Estimated by a model fitted to DFT

## Pmn21 TaIrTe4(001) on Pnnm Bi2O2S(110)
estimated r2SCAN+rVV10 results
remark: this method failed a lab check: work of separation
work of separation: 0.37 J/m²

## monoclinic ZnWO4(110) grown on fluorite CaF2(111)
estimated r2SCAN+rVV10 results
work of separation: 0.69 J/m²

## Fm-3m Au(110) on Fm-3m PbTe(100)
estimated r2SCAN+rVV10 results
remark: this method failed a lab check: work of separation
work of separation: 1.21 J/m²

## cubic Si(110) grown on monoclinic HfSe3(001)
estimated r2SCAN+rVV10 results
work of separation: 0.76 J/m²